Estimated by a model fitted to DFT

* rutile TiO2, substitutional C on the O sublattice next to the Ti vacancy: surrogate HSE06 charge-neutral pair binding energy 8.74 eV
* monoclinic HfO2, one F atom in place of a host O atom immediately neighbouring a single Re atom replacing Hf: ML-estimated HSE06 binding energy (positive if they attract) (Fermi level at mid-gap) -0.33 eV
* alpha-Al2O3 (R-3c), Mg occupying one Al site adjacent to the Sc_Al substitutional defect: ML-HSE06 binding energy (positive if they attract) (between neutral defects) 0.24 eV
* wurtzite GaN, Na_Ga substitutional defect as a nearest neighbour of the Y-on-Ga substitution: estimated HSE06 (remark: shallow levels aren't counted) (+1/0) level measured from the valence band maximum 0.09 eV
* rhombohedral YOF, substitutional Re on the Y sublattice diffusing with a Y vacancy carrying total charge +1: ML-estimated r2SCAN kinetic barrier to long-range diffusion 3.63 eV
* α-quartz SiO2, first-neighbour pair formed by Te substituting for O and the Sn-on-Si substitution: ML-estimated HSE06 (remark: shallow levels aren't counted) +3/+2 thermodynamic level (from VBM) 0.54 eV
* silicon, Se_Si-Mn_i complex: surrogate HSE06 binding energy (positive if they attract) (between neutral defects) 1.05 eV
* diamond, As_C-Sc_C complex: surrogate HSE06 binding energy (positive if they attract) (As_C(+1) + Sc_C(+1) → As_C–Sc_C(+2)) 0.72 eV
* HfZrO4 (Pc), complex of Zn on the Hf sublattice and Si occupying one Zr site at nearest-neighbour separation, an ordered alloy: surrogate HSE06 fixed-charge binding energy (q = -2) 0.6 eV
* wurtzite ZnO, P-on-O substitution paired with Ca at a site normally held by Zn at nearest-neighbour distance: estimated HSE06 energy released by the reaction Ca_Zn(0) + P_O(+1) → Ca_Zn–P_O(+1) -0.06 eV
* BN (F-43m), chlorine replacing a nitrogen atom next to selenium substituting for nitrogen: ML-predicted HSE06 E_B (neutral) 0.64 eV
* bixbyite In2O3, Be on In's site next to a vacancy of O: surrogate HSE06 binding energy associated with Be_In(-1) + v_O(+2) → Be_In–v_O(+1) 1.74 eV
* CaF2 (Fm-3m), C_F-Cu_i complex: ML-predicted HSE06 (remark: shallow levels aren't counted) +1/0 charge-state transition energy above the VBM 4.65 eV
* 4H-SiC, Ca in interstitial configuration in the +2 charge state: ML-predicted r2SCAN diffusion barrier 2.41 eV
* zinc-blende AlAs, Ga_i^-1: ML-estimated HSE06 hopping barrier for long-range diffusion 1.14 eV
* wurtzite AlN, silicon substituting for aluminum paired with a Zn_Al substitution: ML-estimated HSE06 binding energy (positive if they attract) (Si_Al(+1) + Zn_Al(0) → Si_Al–Zn_Al(+1)) 0.16 eV
* monoclinic ZrO2, single B atom replacing Zr and O at an interstitial site on neighbouring sites: ML-estimated HSE06 (remark: shallow levels aren't counted) depth of the -1/-3 level below the CBM 2.59 eV
* wurtzite BeO, In on Be's site next to Sc on Be's site: estimated HSE06 energy gain upon In_Be(-1) + Sc_Be(-1) → In_Be–Sc_Be(-2) 1.16 eV
* hexagonal La2O3 (P-3m1), complex of a N_O substitution and P at a La site: ML-HSE06 energy released by the reaction N_O(+5) + P_La(+2) → N_O–P_La(+7) 0.51 eV
* beta-Si3N4, complex of a vacant N site and an extra, interstitial Fe atom: ML-predicted HSE06 complex binding energy for total charge 0 3.17 eV
* rutile SnO2, one Ca atom in place of a host Sn atom next to Zn substituting for Sn: estimated HSE06 (remark: shallow levels aren't counted) E_C − ε(-2/-3) 0.77 eV
* diamond-cubic Ge (Fd-3m), single Cl interstitial and Ga on the Ge sublattice side by side: surrogate HSE06 binding energy (positive if they attract) (between neutral defects) 1.32 eV
* β-Ga2O3, vacancy of O next to interstitial Ni: ML-predicted HSE06 (remark: shallow levels aren't counted) +1/0 ionization level above the VBM 3.33 eV